| crystal | symmetry | functional | remark | result |
|---|---|---|---|---|
| CaHg3Ni9Sc6Sn2(20-1) slab | C2/m, #12 | an ML model of the study of adsorption in HSE06 (starting from r2SCAN's structures) | - | hydrogen adsorption energy calculated with the HSE06 hybrid functional -0.68 eV |
| amorphous Si62P22Sr16 oxide | - | ML-r2SCAN with HSE06's shift | a learned potential made the glass; this method failed a lab check | predicted E_Tauc 7.09 eV |
| a-SiO2-B2O3-P2O5-Li2O (15.5 mol% B2O3, 11.5 mol% P2O5 and 8.1 mol% Li2O, balance SiO2) | - | ML-r2SCAN with HSE06's shift | a learned potential made the glass; this method failed a lab check | predicted E_Tauc 7.68 eV |
| Ca4O5Zn | Immm, #71 | ML-HSE06 | - | predicted Eg 4.70 eV |